Estimates for ideal, clean interfaces

We ran ML-r²SCAN+rVV10 on orthorhombic divanadium carbide (010) on rhombohedral thallium antimony telluride (0001) (remark: this method failed a lab check: work of separation) and found that its work per unit area to separate the interface into two free surfaces is 1.18 J m-2.
When tetragonal potassium tetrachloroplatinate (001) on cubic lead telluride (100) is calculated with ML-r²SCAN+rVV10, the work per unit area to separate the interface into two free surfaces is 0.2 J m-2.
When AlB2-type ytterbium disilicide (10$\bar{1}$1) on orthorhombic platinum monogermanide (101) is calculated with ML-r²SCAN+rVV10, the work per unit area to separate the interface into two free surfaces is 2.21 J m-2.
We ran ML-r²SCAN+rVV10 on Pnnm Pd2B(010) on F-43m LiZnN(100) (remark: this method failed a lab check: work of separation) and found that its work per unit area to separate the interface into two free surfaces is 2.11 J m-2.
We ran ML-r²SCAN+rVV10 on R-3c LaAlO3(10-14) on Pbcm TlF(100) and found that its work per unit area to separate the interface into two free surfaces is 0.55 J m-2.
When fcc copper(110) on hexagonal lanthanum fluoride selenide (0001) is calculated with ML-r²SCAN+rVV10 (remark: this method failed a lab check: work of separation), the work per unit area to separate the interface into two free surfaces is 1.02 J m-2.
We ran ML-r²SCAN+rVV10 on P4/nmm ZrSiSe(001) on Fm-3m CrN(100) (remark: this method failed a lab check: work of separation) and found that its work per unit area to separate the interface into two free surfaces is 0.67 J m-2.
We ran ML-r²SCAN+rVV10 on tetragonal Ta$_{2}$Ni(110) on hexagonal tungsten carbide (10$\bar{1}$0) and found that its work per unit area to separate the interface into two free surfaces is 5.88 J m-2.
When tetragonal CdZnTe$_{2}$(100) [zincblende (110)] on cubic SiGe(110) is calculated with ML-r²SCAN+rVV10, the work per unit area to separate the interface into two free surfaces is 1.12 J m-2.
When hexagonal tantalum disilicide (10$\bar{1}$1) on tetragonal HfSiS(001) is calculated with ML-r²SCAN+rVV10, the work per unit area to separate the interface into two free surfaces is 1 J m-2.
We ran ML-r²SCAN+rVV10 on cubic scandium antimonide (100) on tetragonal titanium diantimonide (110) and found that its work per unit area to separate the interface into two free surfaces is 1.01 J m-2.
We ran ML-r²SCAN+rVV10 on rhombohedral PdCoO$_{2}$(01$\bar{1}$5) on hexagonal Ta$_{2}$GaC(0001) and found that its work per unit area to separate the interface into two free surfaces is 4.51 J m-2.
We ran ML-r²SCAN+rVV10 on tetragonal BST50(100) [perovskite (110)] on cubic aluminum arsenide (110) and found that its work per unit area to separate the interface into two free surfaces is 1.61 J m-2.
When cubic SrTl(111) on cubic Co$_{2}$MnSi(111) is calculated with ML-r²SCAN+rVV10, the work per unit area to separate the interface into two free surfaces is 2.48 J m-2.
When half-Heusler HoNiSb(110) on perovskite gadolinium orthogallate (001) is calculated with ML-r²SCAN+rVV10, the work per unit area to separate the interface into two free surfaces is 1.6 J m-2.
We ran ML-r²SCAN+rVV10 on monoclinic Cu$_{2}$SiS$_{3}$(010) on silicon carbide (110) [F$\bar{4}$3m] and found that its work per unit area to separate the interface into two free surfaces is 1.73 J m-2.